Machine-learning estimates, not calculations

Q: What does ML-HSE06 hybrid DFT give for interstitial Pt diffusion in carbon (C) (Fd3̄m) (diamond-cubic, +2 charge state)?
A: The migration barrier is 3.5 eV.

Q: What does surrogate HSE06 hybrid DFT give for Ge on Si's site next to Zn on Si's site in α-quartz SiO2 (P3221)?
A: The complex binding energy for Ge_Si⁰ + Zn_Si⁻² -> (Ge_Si-Zn_Si)⁻² (energy released on pairing) is 0.06 eV.

Q: What does ML-predicted r2SCAN meta-GGA give for interstitial Sc diffusion in zirconium(IV) oxide (ZrO₂) (P2₁/c) (monoclinic, +1 charge state)?
A: The migration barrier is 2.33 eV.

Q: What does surrogate HSE06 hybrid DFT give for K on Zn's site next to interstitial H in sphalerite ZnTe?
A: The complex binding energy for neutral pair from neutral constituents (energy released on pairing) is 3 eV.